Estimated by a model fitted to DFT

monoclinic HfO2 (space group P21/c), Li on Hf's site next to Nb on Hf's site / ML-predicted HSE06 / E_bind for (Li_Hf–Nb_Hf)′′′′ from Li_Hf′′′ + Nb_Hf′ (energy cost of separating the pair): -0.55 eV
ZB gallium arsenide, V_Ga-Ni_i associate / estimated HSE06 / E_bind for (V_Ga–Ni_i)′′ from V_Ga′′ + Ni_i^{×} (energy cost of separating the pair): 1.32 eV
tetragonal strontium titanate (space group I4/mcm), Mg_Ti-Sn_Ti associate / ML-estimated HSE06 / E_bind for neutral pair from neutral constituents (energy cost of separating the pair): 0.05 eV
diamond cubic Si (space group Fd-3m), Se on Si's site next to interstitial Mn / estimated HSE06 / E_bind for (Se_Si–Mn_i)^{•} from Se_Si^{×} + Mn_i^{•} (energy cost of separating the pair): 1.14 eV
Si2N2O (space group Cmc21), As on N's site next to As on Si's site / estimated HSE06 / E_bind for (As_N–As_Si)′ from As_N^{×} + As_Si′ (energy cost of separating the pair): 1.16 eV
alpha-quartz silica, Ca_Si-V_Si associate / estimated HSE06 / E_bind for (Ca_Si–V_Si)′ from Ca_Si′ + V_Si^{×} (energy cost of separating the pair): 3.53 eV
HfZrO4 (space group Pc), vacancy of Zr next to interstitial O, an ordered alloy / surrogate HSE06 / E_bind for Fermi level at the host's own trapped hole's level (energy cost of separating the pair): 2.4 eV
4H-SiC (space group P63mc), Be on C's site next to Cl on C's site / ML-estimated HSE06 / E_bind for (Be_C–Cl_C)′ from Be_C′′ + Cl_C^{•} (energy cost of separating the pair): 1.65 eV
MgO (space group Fm-3m), N on O's site next to P on O's site / surrogate HSE06 / E_bind for (N_O–P_O)^{••••} from N_O^{•} + P_O^{•••} (energy cost of separating the pair): 2.63 eV
zincblende gallium phosphide (space group F-43m), N_P-Sn_Ga associate / surrogate HSE06 / E_bind for (N_P–Sn_Ga)′ from N_P^{×} + Sn_Ga^{•} + 2 e⁻ (energy cost of separating the pair): 0.56 eV
CuAu-I ordered In0.5Ga0.5As (space group P-4m2), Ge_Ga-V_In associate, ordered alloy / ML-estimated HSE06 / E_bind for neutral pair from neutral constituents (energy cost of separating the pair): 0.94 eV
alpha-tin monoxide (space group P4/nmm), As_O-S_O associate / ML-estimated HSE06 / E_bind for (As_O–S_O)^{••} from As_O′ + S_O^{×} + 3 h⁺ (energy cost of separating the pair): 0.72 eV